Estimated by a model fitted to DFT

At the ML-predicted HSE06 level, the (La_Hf–F_O) defect complex in monoclinic HfO2 (remark: shallow levels aren't counted) shows a transition level above valence band (+2/+1) of 0.2 eV. According to ML-HSE06, the (O_C–Mg_Si) defect complex in 3C-SiC (F-43m) has a binding energy (positive if they attract) (Mg_Si(-1) + O_C(+2) → Mg_Si–O_C(+1)) of 2.73 eV. At the ML-estimated HSE06 level, Bi hopping between interstitial positions in monoclinic Al2O3 (C2/m) (θ-phase, +5 charge state) shows a migration barrier of 2.49 eV. According to ML-estimated HSE06, C on Hf's site next to F on O's site in HfZrO4 (Pc) (an ordered alloy) has a binding energy (positive if they attract) (between neutral defects) of 1.68 eV. At the surrogate r2SCAN level, Cd migration by the vacancy mechanism in AlN (P63mc) (wurtzite, on Al's site, paired with a vacancy of Al, charge -4) shows a migration barrier of 2.4 eV.